{"compound": "BaMn2Cr2AgF12", "space_group": "I4", "method": "ML-r2SCAN+U shifted to the HSE06 gap", "lowest photon energy with direct absorption coefficient α_dir ≥ 1 μm⁻¹ [eV]": 4.68}